Predictions of a model fitted to DFT for real and hypothetical materials (not first-principles results):

With ML-r2SCAN+rVV10 with HSE06 band edges, we obtain for interstitial H in MgAl2Se4 (R-3m) (in the growth that favours it most) (remark: further charges may be stable) a formation energy with the Fermi level at midgap of 1.27 eV.
With ML-HSE06, we obtain for the (1 3 1) facet of radium lanthanum copper sulfide (RaLaCuS3) (No. 63) (from the bulk band edges) an IP of 4.68 eV.
Calculations on Zn3Ba on amorphous HfO2 with ML-r2SCAN (remark: a learned potential made the glass; this method failed a lab check) yield an EWF of 3.28 eV.
With ML-r2SCAN with hybrid band edges, we obtain for amorphous Sn0.7Hf0.3O1.22N0.52 on 4H-SiC (remark: a learned potential made the glass; this method failed a lab check) a conduction-band offset ΔEc (insulator minus the semiconductor) of -1.31 eV.
With ML-HSE06, we obtain for C3H3O3Ga4 (No. 15) an estimated VBM–CBM gap of 4.12 eV.
Calculations on monoclinic ZrS3 (001) on top of orthorhombic ScAlN2 (010) [wurtzite (10-10)] with ML-r2SCAN+rVV10 with HSE06 band edges yield a VBO (film − the substrate) of -1.03 eV.
Calculations on the 1L-MoSSe (Se side down)/HfSiS interface with ML-r2SCAN+rVV10 yield an unrelaxed work of adhesion of 0.30 J m⁻².
With ML-HSE06 with spin–orbit coupling, we obtain for the In0.1875Al0.125Ga0.6875N/Al0.875In0.125N heterojunction (substrate: AlN(0001)) (remark: this method failed a lab check) a CBO (second layer − the first layer) of 1.02 eV.
Calculations on the interface between P2Si2O9 and GaN with ML-r2SCAN with hybrid band edges (remark: a learned potential made the glass; this method failed a lab check) yield a conduction-band offset ΔEc (insulator minus the semiconductor) of 4.43 eV.
Calculations on the (10-12) facet of ZrNiPdAl intermetallic (No. 164) with ML-r2SCAN yield a surface energy of 1.91 J m⁻².
With ML-HSE06, we obtain for EuBi2O4F (1 0 5) (No. 123) (from the bulk band edges) an IP of 6.17 eV.
Calculations on the interface between Si0.9B0.1O1.95 and 4H-SiC with ML-r2SCAN with hybrid band edges (remark: a learned potential made the glass; this method failed a lab check) yield a conduction-band offset ΔEc (insulator minus the semiconductor) of 3.19 eV.
Calculations on VSn2 on ZnTe(001) with ML-r2SCAN yield an energy per unit interface area of 0.67 J m⁻².
Calculations on P63mc BeO(10-10) on R-3c Al2O3(01-12) with ML-r2SCAN+rVV10 with HSE06 band edges yield a VBO (film − the substrate) of -0.04 eV.
With ML-r2SCAN+rVV10, we obtain for the bct In (110)/MgCu2-type YPt2 (110) interface (remark: this method failed a lab check) a work of separation (WoS) of 2.54 J m⁻².
Calculations on a substitutional rhodium impurity at the gallium site (Rh_Ga) in ZnGa2GeN4 (No. 121) with ML-DD-RSH-CAM (remark: further charges may be stable) yield a (+/0) donor level above the valence band of 1.61 eV.